Estimates, from a fitted model

ML-estimated bulk modulus [GPa]:
Ni(BH4)2 is 19.3
La1.84Sr0.16Zr2O7 is 166
sodium strontium gallium fluoride Na4SrGaF9 is 48.6
Al0.6Fe0.4O2H is 136
Rb0.9K0.1CoF3 is 75
MnPtSe3 (space group R-3) is 53
Na3O9PTa2 (space group Pm-3m) is 123
Ba2CdGe2O7 is 81
Pt0.291Nb0.679Se2 is 48.3
Dy2SiN2O2 (space group P-3m1) is 153
iridium boride IrB2 is 311
indium nickel oxide In2NiO4 is 178
Na2Se0.95S0.05 is 26.9
P2H4CO is 9.1
SeFe4Pb12 is 51
Lu2V2O6.8S0.2 is 196